Estimated by a model fitted to DFT

formula; theory; remark; work of separation [J/m²]
W₂C(101) [Pbcn]/Li₂S(111) [Fm-3m] junction; ML-estimated r2SCAN+rVV10; this method failed a lab check: work of separation; 1.45
AlP(110) [F-43m]/InSb(110) [F-43m] junction; ML-estimated r2SCAN+rVV10; -; 0.88
Pm-3m LuPd(110) on I4/mcm V5Si3(101); ML-estimated r2SCAN+rVV10; -; 3.3
HgIn(11-20) [R-3m]/Ca₂Si(001) [Pnma] junction; ML-estimated r2SCAN+rVV10; this method failed a lab check: work of separation; 1.43
Ti₂C(111) [Fd-3m]/V₂GaC(0001) [P6₃/mmc] junction; ML-estimated r2SCAN+rVV10; -; 6.19
Pd₃Sn(111) [Pm-3m]/Se(10-10) [P3₁21] junction; ML-estimated r2SCAN+rVV10; this method failed a lab check: work of separation; 1.16
P6/mmm LaGa2(10-12) on Fm-3m Pb(100); ML-estimated r2SCAN+rVV10; -; 1.5
Fm-3m ZrB12(110) on Im-3 IrSb3(110); ML-estimated r2SCAN+rVV10; this method failed a lab check: work of separation; 2.3
Cr₃Si(111) [Pm-3n]/ZrO₂(111) [Fm-3m] junction; ML-estimated r2SCAN+rVV10; this method failed a lab check: work of separation; 3
PdSb₂(100) [Pa-3]/BP(100) [F-43m] junction; ML-estimated r2SCAN+rVV10; this method failed a lab check: work of separation; 2.21
Ta₅B₆(010) [Cmmm]/YVO₄(110) [I4₁/amd] junction; ML-estimated r2SCAN+rVV10; this method failed a lab check: work of separation; 1.41
Os(0001) on top of Hf-terminated HfB₂(0001); ML-estimated r2SCAN+rVV10; this method has passed no lab check, and failed one on pairs that react; 5.87